Values estimated by a neural network for materials that may not exist.

formula & space group & method & elastic stiffness C44 [GPa] \\
\hline
intermetallic LaV2Ir2 & R-3 & ML-r2SCAN meta-GGA & 49.4 \\